Properties predicted by machine learning for possibly hypothetical materials

triclinic ordered Sr1.5Ca0.5ScWO6 in P1, triclinic was studied in ML-r2SCAN+U (remark: without LO-TO splitting), where its highest Γ-point phonon frequency equals 838 cm-1.